{"compound": "VNb3Ti2Cs4O16", "space_group": "Pnma", "method": "ML-r2SCAN + spin-orbit coupling", "spin-splitting parameter α of the valence band [eV Å]": 0.0000}